Within ML-r2SCAN+rVV10, amorphous B₀.₄₄Si₀.₄₃K₀.₁₃O₁.₅₉ (remark: a learned potential made the glass) is found to have a density of 2.09 g/cm^3.
amorphous Fe68B20Cu12 was studied in ML-r2SCAN meta-GGA (remark: a learned potential made the glass), where its density equals 7.48 g/cm^3.
amorphous In61As24W15 oxide was studied in ML-r2SCAN+rVV10 (remark: a learned potential made the glass), where its density equals 6.29 g/cm^3.
amorphous Zr84Mg8Al8 oxide was studied in ML-r2SCAN+rVV10 (remark: a learned potential made the glass), where its density equals 5.23 g/cm^3.